Surrogate-model predictions

We ran estimated HSE06 on Mg substituting for Sn and substitutional Mg on the Sn site on neighbouring sites in rutile SnO2 and found that its fixed-charge binding energy for Mg_Sn(-1) + Mg_Sn(0) → Mg_Sn–Mg_Sn(-1) is 1.54 eV.

We ran ML-HSE06 on Ga substituting for O next to Y on the La site in hexagonal La2O3 (P-3m1) (remark: shallow levels aren't counted) and found that its 0/-1 level, VBM-referenced is 3.24 eV.

We ran ML-HSE06 on the Mg_Hf-P_O complex in Hf0.5Zr0.5O2 in hafnia's polar orthorhombic form, with Hf and Zr in alternate (001) planes and found that its fixed-charge binding energy for Mg_Hf(-2) + P_O(+3) → Mg_Hf–P_O(+1) is 2.26 eV.

We ran ML-predicted HSE06 hybrid DFT on a defect pair of a vanadium interstitial and a Cl substitutional on C in 4H-SiC and found that its binding energy (positive if they attract) (Cl_C(+3) + vanadium_i(+2) → Cl_C–vanadium_i(+5)) is -2.1 eV.

When Y in place of one Zn atom beside an In atom occupying a Zn site in wurtzite ZnO (P63mc) is calculated with ML-predicted HSE06, the E_B (neutral) is -0.46 eV.

When substitutional Mg on the Si site as a nearest neighbour of an extra Mn atom between lattice sites in orthorhombic Si2N2O is calculated with ML-predicted HSE06, the binding energy (attraction positive) for Mg_Si(-1) + Mn_i(+2) → Mg_Si–Mn_i(+1) is 3.17 eV.

We ran ML-HSE06 hybrid DFT on interstitial vanadium diffusion in indium gallium zinc oxide (P2/m, #10) (ordered crystalline, q = +1) and found that its migration barrier is 0.91 eV.

When a nearest-neighbor pair of N on the S site and a C_S substitution in sphalerite (ZnS) is calculated with surrogate HSE06, the equilibrium binding energy at the valence band's top is 1.76 eV.

We ran surrogate HSE06 on substitutional Zn on the W sublattice beside I at a Se site in bulk 2H-WSe2 and found that its binding energy for E_F pinned at mid-gap is 1.18 eV.

When B on Be's site next to K on Be's site in wurtzite BeO is calculated with ML-estimated HSE06 (remark: shallow levels aren't counted), the energy of the -4/-5 transition below the conduction band bottom is 0.16 eV.

When Sr substituting for Ti paired with Na at a site normally held by Ti at nearest-neighbour distance in rutile TiO2 is calculated with ML-estimated HSE06, the fixed-charge binding energy for Na_Ti(-1) + Sr_Ti(0) → Na_Ti–Sr_Ti(-1) is 0.84 eV.

When a nearest-neighbor pair of a Cl interstitial and a Sn atom occupying a Ga site in monoclinic Ga2O3 is calculated with ML-predicted HSE06, the binding energy of the pair in charge state 0 is 0.62 eV.

We ran ML-predicted HSE06 on the Be_C-Te_C pair in C (Fd-3m) (remark: shallow levels aren't counted) and found that its thermodynamic 0/-1 level above the valence band is 4.44 eV.

When the C_Si-Pt_Si pair in zinc-blende SiGe (F-43m) (an ordered alloy) is calculated with ML-estimated HSE06, the pair binding energy at total charge 0 is 0.25 eV.

We ran ML-HSE06 on Te in place of one N atom beside substitutional Sc on the Al sublattice in wurtzite AlN (P63mc) (remark: shallow levels aren't counted) and found that its charge transition level (+1/0) below the conduction band minimum is 0.66 eV.

We ran ML-HSE06 on interstitial Co next to interstitial H in germanium and found that its binding energy (positive if they attract) (between neutral defects) is 1.5 eV.

When the B_Hf-K_i complex in m-HfO2 is calculated with estimated HSE06 (remark: shallow levels aren't counted), the ε(+1/0) above the valence band maximum is 0.81 eV.

We ran ML-estimated r2SCAN on the +1 state of the interstitial Ta atom in ZnTe (F-43m) (zinc-blende) and found that its energy barrier for diffusion (excluding formation) is 1.31 eV.

We ran ML-estimated r2SCAN on the interstitial Br atom [-1] in Y3Al5O12 (garnet) and found that its energy barrier for diffusion (excluding formation) is 1.09 eV.

We ran surrogate HSE06 on a complex of a C_S substitution and a fluorine interstitial in 2H-WS2 (P63/mmc) (remark: shallow levels aren't counted) and found that its position of the -1/-2 level above the VBM is 1.27 eV.

When the nearest-neighbour pair of substitutional Hf on the Ga site and an empty N lattice site in wurtzite GaN is calculated with surrogate HSE06, the energy released by the reaction Hf_Ga(+1) + v_N(-1) → Hf_Ga–v_N(0) is 1.16 eV.

We ran estimated HSE06 on Ag on In's site next to Zn on In's site in zinc-blende InP and found that its binding energy for all-neutral constituents is 0.29 eV.

We ran ML-HSE06 on a nearest-neighbor pair of W at a Mo site and Si in place of one Mo atom in 2H-MoS2 and found that its binding energy with the Fermi level at mid-gap is -0.11 eV.

When the P_O-P_Si pair in α-quartz SiO2 is calculated with ML-estimated HSE06, the binding energy for all-neutral constituents is 4.78 eV.

When a complex of a Cl interstitial and a Co interstitial in silicon is calculated with ML-predicted HSE06, the charge-neutral pair binding energy is 0.93 eV.

We ran ML-r2SCAN on Ta migration by the interstitial mechanism in ZrO2 (P42/nmc) (tetragonal, charge +4) and found that its migration barrier is 2.29 eV.

When Ca on Ge's site next to S on O's site in quartz-type GeO2 is calculated with ML-predicted HSE06, the binding energy (positive if they attract) (Fermi level at the host's own trapped hole's level) is 3.93 eV.

We ran surrogate r2SCAN on the +3 state of the interstitial Mn atom in Al2O3 (C2/m) (θ-phase) and found that its hopping barrier for long-range diffusion is 0.9 eV.

We ran ML-HSE06 on Ba on Sc's site next to Ta on Sc's site in cubic Sc2O3 and found that its E_B (neutral) is 4.12 eV.

When the Mg_In-Si_As pair in In0.5Ga0.5As, with In and Ga in alternate (001) planes (the real alloy is mostly random) is calculated with ML-HSE06 (remark: shallow levels aren't counted), the (-1/-2) level measured from the valence band maximum is 0.39 eV.

When the C_As-Se_As complex in zinc-blende BAs is calculated with ML-HSE06, the charge-neutral pair binding energy is 2.39 eV.

When the Br interstitial in the -1 charge state in CaF2 (Fm-3m) (fluorite-type) is calculated with ML-predicted r2SCAN, the activation energy for migration is 0.79 eV.